Surrogate-model predictions

P-42m AgIn5Se8(001) on Pm-3m KMgH3(110)
functional: ML-r²SCAN+rVV10
work of separation: 0.46 J/m²

R-3m RbLuS2(10-14) on Fddd Ag2SO4(011)
functional: ML-r²SCAN+rVV10
work of separation: 0.95 J/m²

Fd-3m LiGa(111) on P4/nmm ZrS(001)
functional: ML-r²SCAN+rVV10
work of separation: 0.66 J/m²

cubic VIr3 (100) on hexagonal ZnO (10-10)
functional: ML-r²SCAN+rVV10
remark: this method failed a lab check: work of separation
work of separation: 2.63 J/m²